Estimates, from a fitted model

For each compound: ML-estimated band gap E_g [electron volts]; ML-estimated highest zone-center phonon frequency [cm⁻¹]; ML-estimated formation enthalpy per atom [eV/atom]
KBi0.94In0.06Se2 | 0.97 170 -0.78
CdGe0.5Si1.5O5 | 5.21 1100 -2.48
In2 O4 Zn1 | 3.07 620 -1.89
NaNb0.91V0.09O3 | 3.27 890 -2.67
Ba1 P2 Sn1 | 1.33 340 -0.70
Hf1 P4 Se14 Sn2 | 1.53 470 -0.39
Ca6 Rh4 S18 Si3 | 1.83 560 -1.33
Co0.08Ni0.92I2 | 2.17 240 -0.33
Cs2Be3Te4 (Ibam) | 3.00 500 -0.79
TlYSe2 (R-3m) | 1.56 180 -1.53
CaEr1.98Gd0.02O4 | 5.52 640 -3.74
GaAs0.72Bi0.28 (F-43m) | 0.43 260 -0.28
As3 B5 Se3 | 1.96 900 -0.18
Hf1 Mn1 S3 | 1.67 350 -1.48
Na0.02Cs0.98CeCdTe3 | 1.89 180 -1.30
In1.4Pr0.6Ru2O7 | 0.61 720 -1.76
Li3 O6 Rb1 Se2 | 4.98 870 -1.73
Ag2 Fe1 Ge1 S4 | 1.91 380 -0.42
Ag2 Se1 Si1 Te2 | 1.11 420 -0.21
Li2ZnGeSe3.94S0.06 | 2.10 390 -0.90
Zr3Al2Te7Se2 | 0.66 340 -0.98
Cu0.19Fe2.81O4 | 1.76 660 -1.64
SmSbO4 | 4.13 750 -2.66
Nb1 Rb7 Sb4 | 1.10 250 -0.52
C2 Dy1 O6 Rb1 | 5.81 1500 -2.39
Ba2SiSe2S2 | 3.38 530 -1.83
Si0.99Ge0.01 | 1.11 520 -0.07
Fe2AlP3O12 | 3.07 1200 -2.44
Zr0.9Sm0.1O1.9 | 5.16 750 -3.81
Zn0.4Cd0.6Cu2SnS4 (I-4) | 1.38 350 -0.55
Rb2Eu9Sb3CO12 | 1.44 680 -2.60
In1 La4 O9 Sb1 | 3.72 670 -3.07